Machine-learning estimates (not calculations).

According to ML-r²SCAN+rVV10, the (231) ordered Ag2Te0.5Se2.5 surface (space group I4/m, no. 87) has an E_vac − EF of 5.1 eV.

At the ML-r²SCAN with HSE06 band edges level, Ca on GaN(0001) (remark: this method failed a lab check) shows an n-type Schottky barrier height of 0.7 eV.

At the ML-r2SCAN level, the (001) YZrZn3 surface (space group Cmcm, no. 63) shows an E_vac − EF of 3.7 eV.

At the ML-HSE06 level, Sr6Ca5Ge2As5P (space group P21/c) shows a predicted band gap of 0.8 eV.

At the ML-r²SCAN+rVV10 level, B:H glass (34 at.% H, 1.964 g/cm3) (remark: a learned potential made the glass) shows a formation energy E_f of 0.1 eV atom⁻¹.

According to ML-r²SCAN+rVV10, NiGa2Se4 (space group P-3m1, no. 164) (evaluated at temperature T = 300 K) has a κL (isotopically pure) of 11 W m-1 K-1.

At the ML-r2SCAN level, the (11-20) Fe2Ru3Al surface (space group R-3m, no. 166) shows an Ead of H using r²SCAN of -0.8 eV.

According to ML-r²SCAN+rVV10, Ca25.4Si15.8Ba2.6O49.5N6.7 glass (remark: a learned potential made the glass) has a gravimetric density of 3.1 g/cm^3.

According to ML-r2SCAN, a neutral oxygen-site vacancy in Th2MoO4(AsO4)2 (space group C2/c, no. 15) (O-rich) has a ΔEf of 2.2 eV.

According to ML-r²SCAN+rVV10, K2NaAgCl4 (space group Imma) has an effective hole mass of 4 m_e.

At the ML-r²SCAN on a learned potential's paths level, migration of the gold vacancy in Ca8Pd2Au (space group Cm, no. 8) (path: the easiest) shows an Em of 1.4 eV.

According to ML-r2SCAN, Y3CoIn (space group I4/mmm) has a formation energy of -0.3 eV atom⁻¹.

At the ML-r2SCAN level, Mn2Zn4Ag2Au13 (space group I4/m, no. 87) shows a shear modulus μ of 25 GPa.

At the ML-r²SCAN+rVV10 with HSE06 band edges level, a Hf(0001)/Hf-terminated SrHfO3(010) stack shows an n-type Schottky barrier height of 1.5 eV.

According to ML-r²SCAN with HSE06 band edges, Nb3Ga2 on a GaAs(001) substrate (remark: this method failed a lab check) has an n-type Schottky barrier height of 0.6 eV.

At the ML model of a learned potential level, amorphous Ge19Si9S72 shows a specific mass of 2.1 g/cm^3.